Compound, Symmetry, Functional, Resistivity–mean free path product along the worst axis [×10⁻¹⁶ Ω m²]
Ti₁₁Sb₃Pt₂Rh, Imm2, ML-DFT-r2SCAN, 53
Ti₄C₂SbSe, P-6m2, ML-DFT-r2SCAN, 30.4
ZnNiY₂C, P-4m2, ML-DFT-r2SCAN, 18.5
Ga₂Zn₂Ag₄Ca, C2/m, ML-DFT-r2SCAN, 17.1